Estimated by a model fitted to DFT

Within surrogate r²SCAN+rVV10, cubic NbN(100)/cubic LaTe(100) is found to have a work of separation of 1.29 J/m^2. monoclinic ZnWO₄(110)/orthorhombic SrZnO₂(001) was studied in surrogate r²SCAN+rVV10, where its work of separation equals 2.07 J/m^2. Within surrogate r²SCAN+rVV10, I4/mmm Mn2Au(001) on I4122 CdAs2(110) (remark: this method failed a lab check: work of separation) is found to have a work of separation of 2.23 J/m^2. Pnma SrH2(100) on I-42d ZnCN2(110) was studied in surrogate r²SCAN+rVV10, where its work of separation equals 0.72 J/m^2. monoclinic Ir₄Si₅(001)/cubic Cs(100) was studied in surrogate r²SCAN+rVV10, where its work of separation equals 1.31 J/m^2. cubic LaH₂(110)/cubic V₃Sb(110) was studied in surrogate r²SCAN+rVV10, where its work of separation equals 2.51 J/m^2. cubic HgPo(110)/trigonal SrSb₂O₆(101̄1) was studied in surrogate r²SCAN+rVV10 (remark: this method failed a lab check: work of separation), where its work of separation equals 0.58 J/m^2. Within surrogate r²SCAN+rVV10, orthorhombic NiGe(101)/cubic TaC(100) is found to have a work of separation of 2.58 J/m^2. Rh(111) deposited on NaF(110) was studied in surrogate r²SCAN+rVV10 (remark: this method failed a lab check: a work of adhesion's change between two substrates), where its work of separation equals 0.61 J/m^2. Within surrogate r²SCAN+rVV10, Hf(0001) on LiGaO2(100) (β-NaFeO2 structure) (remark: this method failed a lab check: a work of adhesion's change between two substrates) is found to have a work of separation of 2.71 J/m^2. Within surrogate r²SCAN+rVV10, I41/amd YSi2(001) on Pm-3m VRh3(100) is found to have a work of separation of 5.7 J/m^2. cubic LaB₆(111)/cubic Co(100) was studied in surrogate r²SCAN+rVV10, where its work of separation equals 2.72 J/m^2. hexagonal Si₃N₄(112̄0)/trigonal Te(101̄0) was studied in surrogate r²SCAN+rVV10, where its work of separation equals 0.99 J/m^2. Within surrogate r²SCAN+rVV10, Ag(111) deposited on Li₃PO₄(010) (remark: this method failed a lab check: a work of adhesion's change between two substrates) is found to have a work of separation of 0.53 J/m^2. Within surrogate r²SCAN+rVV10, Pm-3m HoTl(110) on Pmc21 AlGaN2(010) [wurtzite (10-10)] (remark: this method failed a lab check: work of separation) is found to have a work of separation of 2.42 J/m^2. Within surrogate r²SCAN+rVV10, orthorhombic ScAlO₃(001)/tetragonal GeO₂(100) is found to have a work of separation of 2.29 J/m^2.